ML estimates for real and hypothetical materials

[ML-r2SCAN] YTe contact on Ga2AsP(110): interface energy = -0.01 J/m²
[ML-r2SCAN] YIn contact on GaN(0001): interface energy = 0.25 J/m²
[ML-r2SCAN] ScAu contact on Cd2SeTe(001): interface energy = -0.47 J/m²
[ML-r2SCAN] NiSi contact on AlN(000-1): interface energy = 2.07 J/m²
[ML-r2SCAN] Er5Si3 contact on AlN(10-10): interface energy = 1.47 J/m²
[ML-r2SCAN] TiP contact on α-Ga2O3(0001): interface energy = -1.53 J/m²
[ML-r2SCAN] MoIr contact on AlN(10-10): interface energy = 2.91 J/m²
[ML-r2SCAN] ZrCr2 contact on ZnO(10-10): interface energy = -1.64 J/m²
[ML-r2SCAN] Au2Bi contact on 6H-SiC(000-1): interface energy = 1.22 J/m²
[ML-r2SCAN] Y3Ge5 contact on ZnS(001): interface energy = -0.72 J/m²
[ML-r2SCAN] Na contact on Ga2AsSb(110): interface energy = -0.81 J/m²
[ML-r2SCAN] TiPdGe contact on β-Ga2O3(010): interface energy = -0.02 J/m²